Machine-learning estimates, not calculations

- Y2C3(100) with a LiPd(10-10) overlayer: ML-estimated r²SCAN+rVV10 work of separation 2.53 J/m²
- film of Sb(0001) on rock salt-structured BaO(001): ML-estimated r²SCAN+rVV10 (remark: this method failed a lab check: a work of adhesion's change between two substrates) work of separation 0.37 J/m²
- Ti3B4(001) with a NdTe(100) overlayer: ML-estimated r²SCAN+rVV10 work of separation 1.65 J/m²
- AgMg(110) on YSi(111) (CrB structure): ML-estimated r²SCAN+rVV10 (remark: this method has passed no lab check, and failed one on pairs that react) work of separation 1.63 J/m²
- Cmcm TaB(001) on I4/mmm Gd2BiO2(101): ML-estimated r²SCAN+rVV10 work of separation 2.3 J/m²
- KI(110) with a Cu15Si4(110) overlayer: ML-estimated r²SCAN+rVV10 (remark: this method failed a lab check: work of separation) work of separation 0.62 J/m²
- Fd-3m LaMg2(100) on F-43m TiPtGe(100): ML-estimated r²SCAN+rVV10 (remark: this method failed a lab check: work of separation) work of separation 2.78 J/m²
- I4/mcm Ta2Ni(110) on R3m MoS2(0001): ML-estimated r²SCAN+rVV10 (remark: this method failed a lab check: work of separation) work of separation 1.96 J/m²
- LaPd3(100) with an Au(110) overlayer: ML-estimated r²SCAN+rVV10 work of separation 2.99 J/m²
- Fm-3m ScSb(100) on F-43m YPtSb(100): ML-estimated r²SCAN+rVV10 (remark: this method failed a lab check: work of separation) work of separation 1.49 J/m²
- PtCoO2(01-12) with a CoGe(110) overlayer: ML-estimated r²SCAN+rVV10 work of separation 2.47 J/m²
- Sb2TeSe2(0001) with a Pt3Te4(0001) overlayer: ML-estimated r²SCAN+rVV10 (remark: this method failed a lab check: work of separation) work of separation 0.44 J/m²
- LaSeF(10-10) with a Mo(110) overlayer: ML-estimated r²SCAN+rVV10 (remark: this method failed a lab check: work of separation) work of separation 0.58 J/m²
- AlP(100) with a SnO(001) overlayer: ML-estimated r²SCAN+rVV10 work of separation 0.74 J/m²
- I4/mmm HfH2(101) on P63/mmc Ti(10-10): ML-estimated r²SCAN+rVV10 work of separation 3.4 J/m²
- Ti2InN(0001) with a BaPd(010) overlayer: ML-estimated r²SCAN+rVV10 work of separation 1.39 J/m²
- P63/mcm Zr5Ge3(10-10) on P4/nmm BiOBr(001): ML-estimated r²SCAN+rVV10 (remark: this method failed a lab check: work of separation) work of separation 1.2 J/m²
- R-3m SrSn2As2(0001) on P42/nmc ZrO2(100): ML-estimated r²SCAN+rVV10 (remark: this method failed a lab check: work of separation) work of separation 0.49 J/m²
- CuAl2(110) with a Nb(111) overlayer: ML-estimated r²SCAN+rVV10 work of separation 4.35 J/m²
- NaO(0001) with an AlN(0001)A overlayer: ML-estimated r²SCAN+rVV10 work of separation 1.75 J/m²
- TmIn3(110) with a TiGa3(101) overlayer: ML-estimated r²SCAN+rVV10 work of separation 2.22 J/m²
- P-421c Pd4S(100) on Pm-3m Pd3Sn(110): ML-estimated r²SCAN+rVV10 work of separation 2.99 J/m²
- Cr2AlC(0001) with an As(0001) overlayer: ML-estimated r²SCAN+rVV10 work of separation 2.27 J/m²
- Li2Se(111) with a NiAs(10-10) overlayer: ML-estimated r²SCAN+rVV10 (remark: this method failed a lab check: work of separation) work of separation 0.41 J/m²